Estimates from a network trained on simulations for possibly hypothetical materials (not first-principles results)

compound & space group & functional & shear elastic modulus [GPa] \\
\hline
As$_{2}$P$_{2}$O$_{9}$ & I4/m & ML-r2SCAN+U & 48.4 \\